BiIrSe [P213], N on Se's site, in the growth that favours it most
functional: ML-r2SCAN with HSE06 band edges
remark: further charges may be stable
formation energy for EF in the middle of the band gap: 4.1 eV

CN5 [Cm], missing C atom, optimal growth conditions for forming the defect
functional: ML-r2SCAN+rVV10 with HSE06 band edges
remark: further charges may be stable
formation energy for EF in the middle of the band gap: 1.2 eV

distrontium stannate [P4122], P on the Sn site, optimal growth conditions for forming the defect
functional: ML-r2SCAN with HSE06 band edges
remark: further charges may be stable
formation energy for EF in the middle of the band gap: 0.5 eV

Ir2ON2 [P1], Pt on the Ir site
functional: an ML model of the study of a defect (r2SCAN, against HSE06's band edges)
remark: further charges may be stable
formation energy of the defect with the Fermi level at mid-gap, under growth conditions that favour it: 1.2 eV

ordered Ga0.25Al0.75Sb [P-43m], Sb on the Al site, optimal growth conditions for forming the defect
functional: ML-r2SCAN with HSE06 band edges
remark: further charges may be stable
formation energy for EF in the middle of the band gap: 1.4 eV

CaGeN2 [Cmce], native Ge interstitial, optimal growth conditions for forming the defect
functional: ML-r2SCAN with HSE06 band edges
remark: further charges may be stable
formation energy for EF in the middle of the band gap: 4.8 eV

AlPO4 [P3121], Mg on Al's site, in the growth that favours it most
functional: ML-r2SCAN with HSE06 band edges
remark: further charges may be stable
formation energy for EF in the middle of the band gap: 0.3 eV

RbLaCdS3 [Cmcm], P on S's site, in the growth that favours it most
functional: ML-r2SCAN with HSE06 band edges
remark: further charges may be stable
formation energy for EF in the middle of the band gap: 1.4 eV